ML estimates.

| Formula | Theory | Result |
|---|---|---|
| hexagonal La (0001) grown on monoclinic TaSe₃ (001) | ML-r2SCAN+rVV10 | Φ(La) − Φ(TaSe₃) -2.10 eV |
| cubic PtAl (110) grown on hexagonal Ru (0001), coincidence cell 2 | ML-r2SCAN+rVV10 | Φ(PtAl) − Φ(Ru) -0.32 eV |
| I41md NbP(001) on I4/mmm ZrH2(101) | ML-r2SCAN+rVV10 | Φ(NbP) − Φ(ZrH₂) 0.43 eV |
| P6/mmm YCu5(0001) on P213 PdGa(100), fit 2 | ML-r2SCAN+rVV10 | Φ(YCu₅) − Φ(PdGa) -0.19 eV |
| cubic ZrN (100) grown on rhombohedral Bi (011̄2) | ML-r2SCAN+rVV10 | Φ(ZrN) − Φ(Bi) -1.93 eV |
| hexagonal MoP (101̄1) grown on cubic Cu (100), coincidence cell 2 | ML-r2SCAN+rVV10 | Φ(MoP) − Φ(Cu) -0.26 eV |
| P42/mnm RuO2(110) on Im-3m W(100), fit 4 | ML-r2SCAN+rVV10 | Φ(RuO₂) − Φ(W) 1.27 eV |
| cubic Co₂FeAl (111) grown on cubic Cu (111) | ML-r2SCAN+rVV10 | Φ(Co₂FeAl) − Φ(Cu) -0.85 eV |
| cubic LaMg (100) grown on cubic LaMg₃ (111) | ML-r2SCAN+rVV10 | Φ(LaMg) − Φ(LaMg₃) -0.59 eV |
| tetragonal SrGa₄ (112) grown on cubic ScAs (100) | ML-r2SCAN+rVV10 | Φ(SrGa₄) − Φ(ScAs) -0.45 eV |
| hexagonal NbSe₂ (0001) grown on rhombohedral MoB₂ (011̄2) | ML-r2SCAN+rVV10 | Φ(NbSe₂) − Φ(MoB₂) 1.38 eV |
| P-62m Pd2Si(10-10) on Fm-3m Cu(111), fit 2 | ML-r2SCAN+rVV10 | Φ(Pd₂Si) − Φ(Cu) -0.20 eV |
| cubic Al (111) grown on monoclinic MoO₂ (010) | ML-r2SCAN+rVV10 | Φ(Al) − Φ(MoO₂) -1.95 eV |
| hexagonal Zr₂InN (0001) grown on tetragonal Hf₃Ge (110) | ML-r2SCAN+rVV10 | Φ(Zr₂InN) − Φ(Hf₃Ge) 0.69 eV |
| cubic HoTe (100) grown on hexagonal MoN (101̄1) | ML-r2SCAN+rVV10 | Φ(HoTe) − Φ(MoN) -0.54 eV |
| tetragonal TiAlN₂ (001) [rock salt (100)] grown on orthorhombic Co₂Si (100) | ML-r2SCAN+rVV10 | Φ(TiAlN₂) − Φ(Co₂Si) -2.45 eV |